Formula  Space group  Functional  Result
tetragonal Ba2 Cr6 P3 Sr1  I41/acd  ML-r2SCAN meta-GGA  plasma frequency ωp 1.71 eV
TaCo2P2  P321  ML-r2SCAN meta-GGA  plasma frequency ωp 1.48 eV
orthorhombic Ca1 Ru4  Immm  ML-r2SCAN meta-GGA  plasma frequency ωp 4.75 eV
tetragonal Mn1 Pt6 Zn1  P4/mmm  ML-r2SCAN meta-GGA  plasma frequency ωp 5.49 eV
TiCu4Zn5  P4/mmm  ML-r2SCAN meta-GGA  plasma frequency ωp 6.15 eV
tetragonal Co2 In1 Ni3  P4mm  ML-r2SCAN meta-GGA  plasma frequency ωp 5.49 eV
orthorhombic Ho5 Ni2 Sb1  Pmmm  ML-r2SCAN meta-GGA  plasma frequency ωp 2.08 eV
orthorhombic Al1 Dy1 Ir1  Pnma  ML-r2SCAN meta-GGA  plasma frequency ωp 3.60 eV
La8RuAuNi2  P2/m  ML-r2SCAN meta-GGA  plasma frequency ωp 2.26 eV
orthorhombic In3 N2 Sr7  Cmmm  ML-r2SCAN meta-GGA  plasma frequency ωp 2.31 eV
orthorhombic As3 Au1 Ba1 Mg1  Cmcm  ML-r2SCAN meta-GGA  plasma frequency ωp 2.85 eV
hexagonal Li1 N4 Si2 V1  P63/mmc  ML-r2SCAN+rVV10, from the Fermi surface  average Drude plasma frequency 1.00 eV
orthorhombic As1 Hg1 Sr1  Imm2  ML-r2SCAN meta-GGA  plasma frequency ωp 1.09 eV
tetragonal Cu4 Ta1 Ti1  P4/mmm  ML-r2SCAN meta-GGA  plasma frequency ωp 3.61 eV
tetragonal Hf2 Ni1  I4/mcm  ML-r2SCAN meta-GGA  plasma frequency ωp 2.79 eV
orthorhombic Al1 Si12 Zn3  Imma  ML-r2SCAN meta-GGA  plasma frequency ωp 2.91 eV
orthorhombic Ba2 In5 Mg12  Ima2  ML-r2SCAN meta-GGA  plasma frequency ωp 3.21 eV
orthorhombic Ca3 Ge1 Mn1 Pd2 Tm1  Pnma  ML-r2SCAN meta-GGA  plasma frequency ωp 1.89 eV
trigonal Co1 Mn1 Ta2  P3m1  ML-r2SCAN, from the Fermi surface  average Drude plasma frequency 2.42 eV
SeNi4Ge6  I-42m  ML-r2SCAN meta-GGA  plasma frequency ωp 3.56 eV
monoclinic Al2 Ge1 Mn3 Si3  C2  ML-r2SCAN meta-GGA  plasma frequency ωp 1.98 eV
rhombohedral Ca1 Cu1 Ni1 Zn1  R3m  ML-r2SCAN meta-GGA  plasma frequency ωp 5.52 eV
monoclinic Ba2 Bi1 Hf1 O6  P21/c  ML-r2SCAN meta-GGA  plasma frequency ωp 2.18 eV
tetragonal Cu1 Hf1 Mg2 Pd2  P4/mmm  ML-r2SCAN meta-GGA  plasma energy ħω_p (r2SCAN) 5.75 eV